formula	functional	remark	density ρ [g/cm3]
a-Ta<sub>2</sub>O<sub>5</sub>–La<sub>2</sub>O<sub>3</sub>–ZrO<sub>2</sub>–Y<sub>2</sub>O<sub>3</sub> (28.5 mol% Ta<sub>2</sub>O<sub>5</sub>, 22 mol% La<sub>2</sub>O<sub>3</sub>, 37.4 mol% ZrO<sub>2</sub>, 12.2 mol% Y<sub>2</sub>O<sub>3</sub>)	ML-r2SCAN+rVV10	a learned potential made the glass	6.72
a-TiO<sub>2</sub>–Al<sub>2</sub>O<sub>3</sub> (75.8 mol% TiO<sub>2</sub>, 24.2 mol% Al<sub>2</sub>O<sub>3</sub>)	ML-r2SCAN+rVV10	a learned potential made the glass	3.68
amorphous Sr<sub>51</sub>Ta<sub>49</sub> alloy	ML-r2SCAN meta-GGA	a learned potential made the glass	5.74
a-Si<sub>0.66</sub>Zr<sub>0.34</sub>O<sub>1.31</sub>N<sub>0.46</sub>	ML-r2SCAN+rVV10	a learned potential made the glass	3.55
a-SiO<sub>2</sub>-GeO<sub>2</sub> (molar ratio 72:28)	ML-r2SCAN+rVV10	a learned potential made the glass	2.63
amorphous Mo<sub>83</sub>Hf<sub>17</sub> alloy	ML-r2SCAN meta-GGA	a learned potential made the glass	10.78
amorphous Si85Mg9Ti6 oxide	ML-r2SCAN+rVV10	a learned potential made the glass	2.34
a-Si<sub>0.63</sub>Zr<sub>0.34</sub>B<sub>0.03</sub>O<sub>1.47</sub>N<sub>0.34</sub>	ML-r2SCAN+rVV10	a learned potential made the glass	3.45
amorphous Zr33Cu37Y18B12	ML-r2SCAN meta-GGA	a learned potential made the glass	6.41
a-Se<sub>52</sub>Te<sub>23</sub>Ge<sub>21</sub>Sb<sub>4</sub>	ML-r2SCAN+rVV10	a learned potential made the glass	4.65
a-HfO<sub>2</sub>–Al<sub>2</sub>O<sub>3</sub>–SiO<sub>2</sub> (43.8 mol% HfO<sub>2</sub>, 18.3 mol% Al<sub>2</sub>O<sub>3</sub>, 37.9 mol% SiO<sub>2</sub>)	ML-r2SCAN+rVV10	a learned potential made the glass	5.32
a-SnO<sub>2</sub>–Ga<sub>2</sub>O<sub>3</sub>–WO<sub>3</sub> (74.2 mol% SnO<sub>2</sub>, 12.4 mol% Ga<sub>2</sub>O<sub>3</sub>, 13.5 mol% WO<sub>3</sub>)	ML-r2SCAN+rVV10	a learned potential made the glass	6.38